# Output of a DFT surrogate for materials that may not exist

ML-r2SCAN+rVV10 with HSE06 band edges run on shcherbinaite-structured V2O5(001) covered by Sn(100) finished: electron barrier = 0.5 eV